crystal & space group & functional & vacuum work function [eV] \\
\hline
Ba2 Mn1 N2 Ni2 (010) & Cmce, no. 64 & ML-r2SCAN & 1.87 \\